Estimates for ideal, clean interfaces

Calculations on C2/m NbTe₂(201̄) grown on C2/c LaNbO₄(221̄) with ML-estimated r²SCAN+rVV10 (remark: this method failed a lab check: work of separation) yield a separation work of 0.5 J m-2.
Calculations on P6₃/m Nb₃S₄(101̄0) grown on I4/mmm HfH₂(112) with ML-estimated r²SCAN+rVV10 yield a separation work of 2.5 J m-2.